These calculated values have been blurred a little, so none is exact.

The segregation energy from the bulk that approximate r2SCAN (VASP, unrelaxed, k points: 4) assigns to As in a void of the film (site 1, with 3 Ti and 5 Ge as neighbours) at a contact of amorphous Ti0.50Ge0.50 on Ge, sample 1 is 0.33 eV.
The approximate HSE06 + spin-orbit coupling functional places the segregation energy from the bulk for As for Si in plane 5 (site 1, with 4 Si as neighbours) at a contact of amorphous Ti0.50Si0.50 on Si, sample 11 at 0.05 eV.
Modelling the In dopant occupying void site 1, surrounded by 1 Ti and 8 Si atoms, in the film of amorphous-Ti₀.₅₀Si₀.₅₀-on-Si contact sample 25 with approximate r2SCAN (VASP, relaxed, spin orbit: False), one finds that the segregation energy from the bulk is -0.93 eV.
Estimated segregation energy from the bulk for Sb for Ge in plane 4 (site 3, with 1 Ge and 3 Si as neighbours) at a contact of amorphous Ti0.50(Si,Ge)0.50 on Si0.5Ge0.5, sample 2 (approximate r2SCAN (VASP, relaxed)): -0.4 eV.
The approximate r2SCAN (VASP, unrelaxed, k points: 4, spin orbit: False) segregation energy from the bulk for In for Si in plane 3 (site 4, with 4 Si as neighbours) at a contact of amorphous Ti0.33Si0.67 on Si, sample 2 is -0.9 eV.
The segregation energy from the bulk that approximate r2SCAN (VASP, relaxed) assigns to Ga for Si in plane 1 (site 2, with 2 Ti and 3 Si as neighbours) at a contact of amorphous Ti0.50Si0.50 on Si, sample 6 is -1.13 eV.
Estimated segregation energy from the bulk for As for Si in plane 1 (site 1, with 3 Ti, 2 Ge and 1 Si as neighbours) at a contact of amorphous Ti0.62(Si,Ge)0.38 on Si0.5Ge0.5, sample 3 (approximate r2SCAN (VASP, unrelaxed)): -1.14 eV.
Property: segregation energy from the bulk; system: Al substituting for Si in atomic layer 2 of the interface between amorphous Ti₀.₅₀Si₀.₅₀ and Si (site 3, coordinated by 1 Ti and 4 Si, sample 7); approximate r2SCAN (Ansatz, on VASP's structure) value: -1.27 eV.
According to approximate HSE06 + spin-orbit coupling, the segregation energy from the bulk for Sb in a void of the film (site 1, with 4 Ti and 5 Si as neighbours) at a contact of amorphous Ti0.50Si0.50 on Si, sample 23 equals about -0.97 eV.
For the segregation energy from the bulk of substitutional In on Si site 1 of plane 2, with 4 Si nearest neighbors, in sample 10 of an amorphous Ti₀.₅₀Si₀.₅₀ contact to Si, approximate r2SCAN (VASP, relaxed, force limit: 0.01, spin orbit: False) yields -0.47 eV.
